# Values estimated by a neural network (not first-principles results)

CrPdTa2 (space group P4/mmm) | ML-r2SCAN | spin polarisation at the Fermi level 2 %
Au2LuPd5 (space group I4/mmm) | ML-r2SCAN | ωp,max 4.42 eV